Estimates for ideal, clean interfaces

When a film of triclinic Ca2V2O7(001) on monoclinic ZnV2O6(001) is calculated with ML-estimated r²SCAN+rVV10, the work of separation W_sep is 0.98 J/m².
We ran ML-estimated r²SCAN+rVV10 on P4/mmm MnIr(101) on F-43m AgI(111)B (remark: this method failed a lab check: work of separation) and found that its work of separation W_sep is 1.27 J/m².
We ran ML-estimated r²SCAN+rVV10 on a film of rhombohedral Pt3Te4(0001) on orthorhombic Cu3Al(001) and found that its work of separation W_sep is 1.15 J/m².
When La(111) on top of Pd-terminated PdCoO2(0001) (delafossite type) is calculated with ML-estimated r²SCAN+rVV10 (remark: this method has passed no lab check, and failed one on pairs that react), the work of separation W_sep is 4.56 J/m².
When a film of monoclinic MoO2(100) on cubic Co2MnGa(110) is calculated with ML-estimated r²SCAN+rVV10, the work of separation W_sep is 2.02 J/m².
When a film of hexagonal Os(10-11) on trigonal Ti2O(01-11) is calculated with ML-estimated r²SCAN+rVV10, the work of separation W_sep is 5.2 J/m².
We ran ML-estimated r²SCAN+rVV10 on Cu3Au(111) on top of SiO2(0001) (quartz structure) (remark: this method failed a lab check: a work of adhesion's change between two substrates) and found that its work of separation W_sep is 0.45 J/m².
We ran ML-estimated r²SCAN+rVV10 on a film of orthorhombic HfGe2(010) on tetragonal TiAl3(001) and found that its work of separation W_sep is 4.05 J/m².
We ran ML-estimated r²SCAN+rVV10 on a film of cubic YB12(100) on orthorhombic ZrSi(111) and found that its work of separation W_sep is 3.2 J/m².
When a film of hexagonal Sc5Si3(0001) on monoclinic Gd3BiO3(001) is calculated with ML-estimated r²SCAN+rVV10 (remark: this method failed a lab check: work of separation), the work of separation W_sep is 2.24 J/m².
When a film of trigonal PtSe2(0001) on rhombohedral NiS(11-20) is calculated with ML-estimated r²SCAN+rVV10, the work of separation W_sep is 0.4 J/m².
We ran ML-estimated r²SCAN+rVV10 on a film of hexagonal Ru(10-11) on tetragonal WSi2(001) and found that its work of separation W_sep is 5.16 J/m².